According to ML-DFT (r2SCAN), Sr3(BO3)As (P63/mmc) (at 300 K) has a percentage of the inverse lifetime of heat-carrying phonons due to four-phonon collisions of 8.3.
At the ML-r²SCAN+rVV10 level, C22H14Sb2 (R3) shows an estimated band-gap deformation potential dE_g/d ln V of 2.32 eV.